At the ML-r2SCAN+rVV10 level, orthorhombic GaPo2SbBr2 (Pnnm) shows a mean electron effective mass of 0.232 electron masses.